Estimates for ideal, clean interfaces

{"formula": "Sb₂S₃(101)/CaF₂(110) junction", "xc": "ML-estimated r2SCAN+rVV10", "work of separation [J m-2]": 0.29}
{"formula": "V₅Si₃(101)/MnIr(101) junction", "xc": "ML-estimated r2SCAN+rVV10", "work of separation [J m-2]": 4.19}
{"formula": "Cr(110)/Ni(100) junction", "xc": "ML-estimated r2SCAN+rVV10", "work of separation [J m-2]": 5.36}
{"formula": "I4/mmm VNi3(001) on I4/mcm Mo5Si3(100)", "xc": "ML-estimated r2SCAN+rVV10", "work of separation [J m-2]": 5.08}